Sr2Ti3InFe10Sn (P4/nmm)
functional: ML-r2SCAN meta-GGA
predicted band gap: 0.0 eV

Cr7Sn12BO48 (P1)
functional: ML-r2SCAN meta-GGA
predicted band gap: 0.4 eV